| compound | symmetry | case | method | remark | result |
|---|---|---|---|---|---|
| In9Cu3As2P6Rh2S14 | Cm | - | ML-r2SCAN+rVV10 | - | predicted band gap 0.55 eV |
| CaAg3Sb2 | Immm | - | ML-r²SCAN | - | predicted band gap 0.00 eV |
| trigonal Te(10-10)/cubic ScNiBi(110) interface, coincidence cell 2 | - | - | ML-r2SCAN+rVV10 with HSE06 band edges | - | valence offset (film less substrate) -0.30 eV |
| Mg2SnAs2 | P-3m1 | Mg on Sn's site | ML-DD-RSH-CAM | further charges may be stable | transition level above valence band (0/-1) 0.59 eV |